Surrogate-model predictions

R3̄m Bi (0001) grown on P6/mmm TaB₂ (101̄1) by ML-r2SCAN+rVV10 => ideal work of separation 0.87 J/m²
P6/mmm TiB2(10-12) on P4/mmm MnPt(110) by ML-r2SCAN+rVV10 => ideal work of separation 3.96 J/m²
R3̄m Sb₂Te₂Se (0001) grown on P6₃/mmc LaSeF (101̄2) by ML-r2SCAN+rVV10 => ideal work of separation 0.4 J/m²
P3̄m1 MgO₂H₂ (0001) grown on Pnma BaCl₂ (001) by ML-r2SCAN+rVV10 => ideal work of separation 0.43 J/m²
P-3m1 CaMg2As2(10-11) on Pmn21 Cu2HgSiSe4(010) by ML-r2SCAN+rVV10 => ideal work of separation 0.51 J/m²
Pm3̄m TmIn₃ (100) grown on I4/mcm Fe₂B (001) by ML-r2SCAN+rVV10 => ideal work of separation 3.07 J/m²
Fd3̄m TiW (111) [bcc (111)] grown on I4₁md NbP (101) by ML-r2SCAN+rVV10 => ideal work of separation 4.6 J/m²
R3̄ TiNb₃O₆ (101̄1) grown on Fm3̄m Na₂O (110) by ML-r2SCAN+rVV10 => ideal work of separation 2.28 J/m²
Ba (110) on top of X1 oxyorthosilicate-type La₂SiO₅ (100) by ML-r2SCAN+rVV10 (remark: this method failed a lab check: a work of adhesion's change between two substrates) => ideal work of separation 0.8 J/m²
P6₃/mmc Ru (101̄1) grown on Cmcm ScGe₂ (010) by ML-r2SCAN+rVV10 => ideal work of separation 4.47 J/m²
P63/mmc Pt2Si3(0001) on Pnma NiGe(101) by ML-r2SCAN+rVV10 => ideal work of separation 2.56 J/m²
Fm3̄m Pd (110) grown on P6/mmm SrPd₅ (0001) by ML-r2SCAN+rVV10 => ideal work of separation 3.01 J/m²
P63/mmc Ta4AlC3(0001) on Fm-3m Au(111) by ML-r2SCAN+rVV10 => ideal work of separation 3.92 J/m²
P6₃/mmc La (0001) grown on Fm3̄m Pb (100) by ML-r2SCAN+rVV10 => ideal work of separation 1.84 J/m²
Fm3̄m K₂PtCl₆ (111) grown on P2/c ZnWO₄ (110) by ML-r2SCAN+rVV10 => ideal work of separation 0.49 J/m²
P3121 BeF2(10-11) on F-43m AlP(110) by ML-r2SCAN+rVV10 => ideal work of separation 0.82 J/m²
P4/mmm TiAl (101) grown on Fm3̄m HoAs (100) by ML-r2SCAN+rVV10 => ideal work of separation 1.79 J/m²
Au (001) on top of rock salt-type MgO (110) by ML-r2SCAN+rVV10 (remark: this method failed a lab check: a work of adhesion's change between two substrates) => ideal work of separation 1.38 J/m²
Fm3̄m Co (111) grown on Fd3̄m Ge (100) by ML-r2SCAN+rVV10 (remark: this method failed a lab check: work of separation) => ideal work of separation 2.43 J/m²
Pnma Cs₂S (101) grown on Pna2₁ MgGeN₂ (100) by ML-r2SCAN+rVV10 => ideal work of separation 0.82 J/m²
P6₃/mmc Hf (101̄0) grown on I4/mmm NbGa₃ (001) by ML-r2SCAN+rVV10 => ideal work of separation 3.85 J/m²
Fm3̄m Pt (110) grown on Fdd2 Y₃Ge₅ (001) by ML-r2SCAN+rVV10 => ideal work of separation 4.3 J/m²
I4/mmm ZrAl₃ (001) grown on Cmcm ScSi (001) by ML-r2SCAN+rVV10 => ideal work of separation 2.06 J/m²
Pm3̄m NbO (100) grown on Fm3̄m Au (100) by ML-r2SCAN+rVV10 => ideal work of separation 3.27 J/m²
I41/amd WB(001) on R32 Ni3Se2(10-11) by ML-r2SCAN+rVV10 => ideal work of separation 1.79 J/m²
P6₃/mmc Ti₂AlC (0001) grown on P4̄2₁c Pd₄Se (001) by ML-r2SCAN+rVV10 => ideal work of separation 5.05 J/m²
I4/mmm Pa (110) grown on P3₂21 SiO₂ (101̄0) by ML-r2SCAN+rVV10 (remark: this method failed a lab check: work of separation) => ideal work of separation 3.65 J/m²
C2/m MnPS₃ (001) grown on R3̄m RbDyO₂ (0001) by ML-r2SCAN+rVV10 => ideal work of separation 0.27 J/m²
Pm3̄m YAg (100) grown on Fd3̄m MgAl₂O₄ (100) by ML-r2SCAN+rVV10 (remark: this method failed a lab check: work of separation) => ideal work of separation 2.65 J/m²
I4/mmm ZrAl3(001) on Fddd TiSi2(111) by ML-r2SCAN+rVV10 => ideal work of separation 2.39 J/m²
Hf (0001) on top of N-terminated δ-MoN-type MoN (112̄0) by ML-r2SCAN+rVV10 (remark: this method has passed no lab check, and failed one on pairs that react) => ideal work of separation 4.54 J/m²
Fm3̄m Cu (110) grown on Cmcm FeAl₆ (001) by ML-r2SCAN+rVV10 => ideal work of separation 3.22 J/m²